Estimated by a model fitted to DFT

With ML-estimated r2SCAN+rVV10, we obtain for InSe(0001) [P6_3/mmc] with an orthorhombic SiS2(100) overlayer a work of separation of 0.14 J/m².

With ML-estimated r2SCAN+rVV10, we obtain for cubic BaSnO3(100) with a tetragonal Pt3Ge(101) overlayer (remark: this method failed a lab check: work of separation) a work of separation of 1.73 J/m².

With ML-estimated r2SCAN+rVV10, we obtain for palmierite-type Sr3V2O8(0001) with a rhombohedral RbLuO2(0001) overlayer a work of separation of 0.56 J/m².

With ML-estimated r2SCAN+rVV10, we obtain for hexagonal WN(10-12) with a cubic SrTl(111) overlayer a work of separation of 2.38 J/m².

Calculations on rhombohedral Sr2NI(0001) with a rhombohedral MoS2(0001) overlayer with ML-estimated r2SCAN+rVV10 yield a work of separation of 0.16 J/m².

With ML-estimated r2SCAN+rVV10, we obtain for bcc Li(100) with an α-MoB(001) overlayer a work of separation of 2.11 J/m².

With ML-estimated r2SCAN+rVV10, we obtain for β-Ba2TiO4(010) with a bcc Mo(110) overlayer (remark: this method failed a lab check: work of separation) a work of separation of 0.74 J/m².

Calculations on cubic RbCaF3(110) with a hexagonal NiAs(10-10) overlayer with ML-estimated r2SCAN+rVV10 (remark: this method failed a lab check: work of separation) yield a work of separation of 0.37 J/m².

With ML-estimated r2SCAN+rVV10, we obtain for NiAl(110) deposited on YTaO4(010) (M′-fergusonite type) (remark: this method failed a lab check: a work of adhesion's change between two substrates) a work of separation of 0.68 J/m².

Calculations on orthorhombic ZrSi(010) with a fcc Pd(110) overlayer with ML-estimated r2SCAN+rVV10 yield a work of separation of 3.68 J/m².

With ML-estimated r2SCAN+rVV10, we obtain for cubic NaBr(110) with an orthorhombic PdGe(011) overlayer (remark: this method failed a lab check: work of separation) a work of separation of 0.37 J/m².

With ML-estimated r2SCAN+rVV10, we obtain for Pnnm Pd2B(010) on R-3c Al2O3(01-12) (remark: this method failed a lab check: work of separation) a work of separation of 1.18 J/m².